| formula | space group | system | method | remark | result |
|---|---|---|---|---|---|
| Sr0.5Ca0.5TiO3–PbTiO3 heterointerface, (001) orientation, at the in-plane lattice constant of CaTiO3 | - | - | an ML model of a dielectric-dependent hybrid+SOC | this method failed a lab check | band offset VBM(Sr0.5Ca0.5TiO3) − VBM(PbTiO3) -1.3 eV |
| Er0.7Al0.3O0.91N0.39/AlGaAs2 insulator-semiconductor interface | - | - | ML-r²SCAN with hybrid band edges | a learned potential made the glass; this method failed a lab check; 4f levels left out | band offset CBM(Er0.7Al0.3O0.91N0.39) − CBM(AlGaAs2) 1.0 eV |
| CsNi3Ga2 | Pnma | - | ML-r²SCAN | - | plasma frequency ω_p 2.6 eV |
| MgIn3BRh12 | P-43m | - | ML-r²SCAN | - | bulk resistivity at room temperature 29 μΩ-cm |
| Nb(110)/1L-GaS | - | - | ML-r²SCAN+rVV10 | - | unrelaxed W_sep 4.6 J/m² |
| Sr2La2Te5 | P-3m1 | - | ML-r²SCAN+rVV10 | - | electron effective mass 0.6 mₑ |
| CsRbMnO3 | P2_12_12_1 | - | ML-r²SCAN+U | - | effective mass of holes 15 mₑ |
| I4/mmm HfH2(112) on F-43m ZnS(111)B, fit 2 | - | - | ML-r²SCAN+rVV10 with HSE06 band edges | this method failed a lab check | E_c − E_F at the interface 1.2 eV |
| U3Co2Ni4 | C2/m | - | ML-r²SCAN | - | bulk elastic modulus 137 GPa |
| Ag3Zr on amorphous Al2O3 with 7 O/nm² between them | - | - | ML-r²SCAN | a learned potential made the glass | rigid work of separation 3.3 J/m² |
| TiOsO4 | I41md | (100) surface | ML-r²SCAN | - | surface energy γ 1.2 J/m² |
| CuGaSe2(110)/KMgF3(100) | - | - | ML-r²SCAN+rVV10 with HSE06 band edges | - | band offset VBM(CuGaSe2) − VBM(KMgF3) 4.5 eV |
| K2NaMoBr6 | Fm-3m | - | ML-r²SCAN+U+rVV10 | - | effective mass of holes 2.0 mₑ |
| MnBrCl | C2/m | - | ML-HSE | - | predicted band gap 4.5 eV |
| TiSb/AlN(000-1) contact | - | - | ML-r²SCAN with HSE06 band edges | this method failed a lab check | E_c − E_F at the interface 1.9 eV |
| Ag(100)/1L-GaSe | - | - | ML-r²SCAN+rVV10 | - | unrelaxed W_sep 0.5 J/m² |
| LiBaMgFeSi4O12(11-1) surface | C2 | - | ML-r²SCAN+U | - | surface energy γ 1.1 J/m² |
| Ni(Sc) alloy at 750 K | - | - | ML-r²SCAN | - | ΔG_seg at grain boundaries -0.9 eV |
| NaScMo2O6 | Fm-3m | - | ML-r²SCAN | - | E_form -2.4 eV atom⁻¹ |
| melt-quenched amorphous Si18.4Zr7.9Sr6.5Al3.2O64 | - | - | ML-r²SCAN with HSE06's shift | a learned potential made the glass; this method failed a lab check | predicted optical gap E_opt from Tauc extrapolation 5.8 eV |
| ErPt5(30-31) surface | P6/mmm | - | ML-r²SCAN | - | surface energy γ 1.7 J/m² |
| melt-quenched amorphous Sr27.7Hf11.3Al4.3O56.7 | - | - | ML-r²SCAN | a learned potential made the glass | static relative permittivity ε_r 14 |
| magnesium thioaluminate (MgAl2S4) | R-3m | Al_i defect, in the growth environment that most promotes this defect | ML-r²SCAN+rVV10 with HSE06 band edges | further charges may be stable | defect formation enthalpy with the Fermi energy at midgap 1.2 eV |
| Al0.5625Ga0.4375As0.8125P0.1875–ZnS0.375Se0.625 heterointerface, (001) orientation, at the in-plane lattice constant of GaAs | - | - | ML-HSE06+SOC | this method failed a lab check | band offset CBM(ZnS0.375Se0.625) − CBM(Al0.5625Ga0.4375As0.8125P0.1875) -0.2 eV |
| Ca3Ni3Si2 | Pnma | neutral V_Ca defect, under calcium-rich conditions | ML-r²SCAN | - | E_form 2.0 eV |
| Ga2Lu5IrO12(100) surface | P-1 | - | an ML model of the study of adsorption in HSE06 (starting from r²SCAN's structures) | - | energy of fluorine adsorption with the Heyd–Scuseria–Ernzerhof (HSE06) functional 0.2 eV |
| NiRuIr6 | P4/mmm | - | ML-r²SCAN | - | modulus of elasticity in shear 209 GPa |
| MoOS | P6_3mc | V_S defect, in the growth environment that most promotes this defect | ML-r²SCAN+rVV10 with HSE06 band edges | further charges may be stable | defect formation enthalpy with the Fermi energy at midgap 1.8 eV |
| KAgThCl6 | P-31c | - | ML-r²SCAN+rVV10 | - | predicted band gap 3.9 eV |
| Si2CO6 | R-3 | C and Si on each other's sites, charge: 0 | ML-r²SCAN | - | formation energy of a close antisite pair 4.1 eV |
| Zr3Nb2Sn2As(110) surface | I4/m | - | ML-r²SCAN | - | surface energy γ 1.5 J/m² |
| melt-quenched amorphous GeAsTeSe (atomic ratio Ge:As:Te:Se = 10:22:19:49) | - | - | ML-HSE | a learned potential made the glass | predicted bandgap without tail states 2.0 eV |